Surrogate-model predictions

ML-estimated HSE06 hybrid DFT gives a P–Ta defect pair (P_Si–Ta_C) in 4H-SiC a binding energy (positive if they attract) (P_Si(+1) + Ta_C(0) → P_Si–Ta_C(+1)) of 0.92 eV.
surrogate HSE06 hybrid DFT predicts that Ta on Zr's site next to Ta on Zr's site in monoclinic ZrO2 [P21/c] has a binding energy (positive if they attract) (between neutral defects) of 0.16 eV.
surrogate HSE06 hybrid DFT predicts that an As–W defect pair (As_O–W_Hf) in baddeleyite-type HfO2 has a binding energy (positive if they attract) (As_O(-1) + W_Hf(0) → As_O–W_Hf(-1)) of 0.82 eV.
surrogate HSE06 hybrid DFT gives a Te–C defect pair (Te_N–C_i) in GaN a binding energy (positive if they attract) (Te_N(+1) + C_i(-1) → Te_N–C_i(0)) of 0.81 eV.